ML-HSE06 gives SnGe4Te6S4 [I-4, tetragonal] a total magnetic moment per atom of 0.000 Bohr magnetons per atom.
ML-r²SCAN gives Sc2AgFe2 [Immm, orthorhombic] a total magnetic moment per atom of 0.001 Bohr magnetons per atom.
ML-r²SCAN predicts that Sr5F2Ag [I4/mcm, tetragonal] has a total magnetic moment per atom of 0.010 Bohr magnetons per atom.
ML-r2SCANh predicts that GaRe3O12 [R3] has a total magnetic moment per atom of 0.000 Bohr magnetons per atom.